Approximate values from a learned model for possibly hypothetical materials (not first-principles results)

Within ML-r2SCAN with hybrid band edges, amorphous Zr0.9Mg0.1O1.9 on GaN (remark: a learned potential made the glass; this method failed a lab check) is found to have an electron barrier height of 1.38 eV.
Within ML-r2SCAN with hybrid band edges, amorphous Zr0.8Sc0.2O1.9 on monolayer MoS2 (remark: a learned potential made the glass; this method failed a lab check) is found to have an electron barrier height of 2.04 eV.